A fitted model's guesses for materials that may not exist (not first-principles results):

## LaLu3Se6 (space group P21/m)
ML-DFT (r2SCAN) results
mean electron mass: 0.63 m_e

## Bi6WO12 (space group R-3), H at an interstitial site
ML-DD-RSH-CAM results
remark: further charges may be stable
transition level above valence band (0/-1): 3.56 eV

## glassy Si0.54Pb0.4Sr0.06Ox
ML-r²SCAN with HSE06's shift results
remark: a learned potential made the glass; this method failed a lab check
predicted Tauc gap: 4.07 eV

## Ca-doped Co at 400 K
ML-DFT (r2SCAN) results
free energy of segregation to grain boundaries: -1.51 eV

## Pt(111)/TaB(111)
ML-r²SCAN+rVV10 results
remark: this method failed a lab check
work of separation: 5.00 J/m²

## GaSb/In0.5625Al0.4375As0.9375P0.0625 heterojunction, strained to InP (110)
ML-HSE06 + SOC results
remark: this method failed a lab check
hole barrier from the first layer into the second: 1.16 eV

## Ga2SeS (space group P-3m1)
ML-GW (G0W0@r²SCAN) results
predicted band gap: 2.60 eV

## RbSi3BP4 (space group P21/m), temperature: 300
ML-DFT (r2SCAN) results
mean lattice thermal conductivity with one isotope of each element at 300 K by the Boltzmann equation in r2SCAN: 4.8 W/(m K)